Machine-learning estimates, not calculations

Cmcm TaB(010) on F-43m AlSb(110) was studied in ML-r²SCAN+rVV10 (remark: this method failed a lab check: work of separation), where its work per unit area to separate the interface into two free surfaces equals 3.19 J m⁻².
the hexagonal NbAu₂ (112̄0)/tetragonal ZnSiAs₂ (110) interface was studied in ML-r²SCAN+rVV10 (remark: this method failed a lab check: work of separation), where its work per unit area to separate the interface into two free surfaces equals 1.99 J m⁻².
Within ML-r²SCAN+rVV10, the orthorhombic FeSi₂ (010)/orthorhombic SrSi₆N₈ (010) interface is found to have a work per unit area to separate the interface into two free surfaces of 1.54 J m⁻².
the orthorhombic BiNbO₄ (110)/monoclinic ZnV₂O₆ (001) interface was studied in ML-r²SCAN+rVV10, where its work per unit area to separate the interface into two free surfaces equals 1.11 J m⁻².
the hexagonal Mg (101̄1)/cubic HfIr₃ (100) interface was studied in ML-r²SCAN+rVV10, where its work per unit area to separate the interface into two free surfaces equals 3.86 J m⁻².
Within ML-r²SCAN+rVV10, P4/nmm LaCuOS(102) on Pnma GeSe(100) is found to have a work per unit area to separate the interface into two free surfaces of 0.69 J m⁻².
the tetragonal Mo₂N (001)/rhombohedral Y₂C (0001) interface was studied in ML-r²SCAN+rVV10, where its work per unit area to separate the interface into two free surfaces equals 2.87 J m⁻².
Within ML-r²SCAN+rVV10, the orthorhombic Y₃Ge₅ (010)/cubic Li (110) interface is found to have a work per unit area to separate the interface into two free surfaces of 1.52 J m⁻².